Estimates, from a fitted model

# ML-estimated thermal expansion coefficient [10⁻⁶/K]
Cd0.04TePb0.96 (Fm-3m, cubic) 20.4
VSiO4 7.3
Mo0.59V0.41 7.1
Ba(HS)2 (P-3m1, trigonal) 18.0
LiDySe2 17.6
Sc0.87Yb0.13BO3 3.7
Ag3P (P63/mmc, hexagonal) 20.4
K2CaTeP2S6 23.0